Surrogate-model predictions

C (Fd-3m), complex of Na at an interstitial site and vanadium at an interstitial site; surrogate HSE06; pair binding energy (> 0 is attractive) for Fermi level at the valence band maximum: -1.23 eV
zinc blende GaSb (F-43m), B–Be defect pair (B_Ga–Be_i); ML-HSE06 (remark: shallow levels aren't counted); ε(2+/0) − Ev: 0.2 eV
beta-Ga2O3, C–Cl defect pair (C_i–Cl_i); ML-estimated HSE06 (remark: shallow levels aren't counted); ε(2+/+) − Ev: 2.18 eV
rock salt MgO, diffusion of Mg-site Ge via Mg vacancies, neutral; ML-estimated HSE06; migration barrier: 2.56 eV
zinc blende GaAs (F-43m), Ga–Ni defect pair (Ga_As–Ni_i); ML-HSE06 (remark: shallow levels aren't counted); ε(+/0) − Ev: 0.13 eV
wurtzite GaN (P63mc), interstitial N next to interstitial O; ML-estimated HSE06; pair binding energy (> 0 is attractive) for N_i^{•} + O_i^{×} → (N_i-O_i)^{•}: 1.32 eV
cuprite Cu2O, Si–N defect pair (Si_Cu–N_i); ML-HSE06 (remark: shallow levels aren't counted); ε(+/0) − Ev: 0.3 eV
3C-SiC, diffusion of Si-site Ta via Si vacancies, +2 charge state; estimated r²SCAN; migration barrier: 5.63 eV
sphalerite ZnSe, Sc–vacancy defect pair (Sc_Zn–V_Se); estimated HSE06; pair binding energy (> 0 is attractive) for Fermi level in the middle of the gap: -0.06 eV
α-SnO (P4/nmm), vacancy–Fe defect pair (V_O–Fe_i); ML-predicted HSE06; pair binding energy (> 0 is attractive) for neutral pair from neutral constituents: 0.88 eV
HfZrO4 (Pc), Lu on Zr's site next to Ta on Hf's site, an ordered alloy; surrogate HSE06; pair binding energy (> 0 is attractive) for Lu_Zr′ + Ta_Hf^{×} → (Lu_Zr-Ta_Hf)′: 0.1 eV
diamond cubic Si (Fd-3m), interstitial Fe next to interstitial H; estimated HSE06; pair binding energy (> 0 is attractive) for Fermi level at the valence band maximum: -0.02 eV
CaF2 (Fm-3m), Sn–Cu defect pair (Sn_Ca–Cu_i); ML-HSE06 (remark: shallow levels aren't counted); ε(3+/+) − Ev: 4.72 eV
La2O3 (P-3m1), Br migration by the interstitial mechanism, hexagonal, charge -1; ML-r²SCAN; migration barrier: 0.9 eV
rutile SnO2 (P42/mnm), Ni–Sn defect pair (Ni_i–Sn_i); ML-predicted HSE06 (remark: shallow levels aren't counted); ε(+/0) − Ev: 2.77 eV
alpha-Al2O3 (R-3c), Cl on O's site next to Li on Al's site; ML-estimated HSE06 (remark: shallow levels aren't counted); acceptor ionization energy (0/−): 1.36 eV
Mo (Im-3m), La migration by the vacancy mechanism, bcc, on Mo's site, paired with a vacancy of Mo; ML-r²SCAN; migration barrier: 1.83 eV
o-HfO2 (Pca21), Ag–vacancy defect pair (Ag_Hf–V_O); ML-predicted HSE06 (remark: shallow levels aren't counted); ε(+/0) − Ev: 1.28 eV
bixbyite In2O3, Ga–Cu defect pair (Ga_In–Cu_i); estimated HSE06; pair binding energy (> 0 is attractive) for Fermi level in the middle of the gap: 0.46 eV
GeO2 (P3121), P migration by the interstitial mechanism, α-quartz, charge +3; estimated HSE06; migration barrier: 1.63 eV
zinc blende ZnTe, Ni–Re defect pair (Ni_Zn–Re_Zn); ML-estimated HSE06 (remark: shallow levels aren't counted); Ec − ε(−/2−): 0.34 eV
h-BN (P63/mmc), B–Ca defect pair (B_N–Ca_B); ML-HSE06; pair binding energy (> 0 is attractive) for neutral pair from neutral constituents: 2.38 eV
InGaZnO4 (P2/m), Si–Sr defect pair (Si_In–Sr_Zn), compositionally ordered alloy; ML-HSE06; pair binding energy (> 0 is attractive) for neutral pair from neutral constituents: 0.36 eV
α-quartz SiO2, diffusion of O-site As via O vacancies, -1 charge state; ML-HSE06; migration barrier: 4.84 eV
rhombohedral LaAlO3 (R-3c), Hf–Zn defect pair (Hf_Al–Zn_Al); ML-HSE06 (remark: shallow levels aren't counted); ε(2+/+) − Ev: 0.3 eV
rhombohedral YOF, diffusion of Y-site C via Y vacancies, -2 charge state; ML-r²SCAN; migration barrier: 2.82 eV
antiferrodistortive SrTiO3, Fe–Ta defect pair (Fe_Ti–Ta_Ti); ML-HSE06; pair binding energy (> 0 is attractive) for neutral pair from neutral constituents: 2.56 eV
cubic BAs (F-43m), Al–H defect pair (Al_B–H_i); ML-predicted HSE06; pair binding energy (> 0 is attractive) for Fermi level in the middle of the gap: 0.15 eV
zircon (ZrSiO4), Li–Mg defect pair (Li_Si–Mg_Zr); surrogate HSE06 (remark: shallow levels aren't counted); ε(3−/4−) − Ev: 3.08 eV
baddeleyite (ZrO2), Si–Zn defect pair (Si_O–Zn_Zr); ML-estimated HSE06 (remark: shallow levels aren't counted); ε(6+/4+) − Ev: 0.49 eV
2H-AlN, complex of an Ag dopant on an Al site and vanadium at an interstitial site; ML-predicted HSE06; pair binding energy (> 0 is attractive) for Ag_Al′ + vanadium_i^{•••} → (Ag_Al-vanadium_i)^{••}: 2.57 eV
β-Si3N4 (P63/m), Si on N's site next to Zn on Si's site; ML-predicted HSE06; pair binding energy (> 0 is attractive) for Fermi level in the middle of the gap: 1.76 eV